- K$_3$Ba$_4$Tl$_3$Te$_2$Se$_{16}$ (No. 166): ML-r²SCAN static dielectric constant 16.1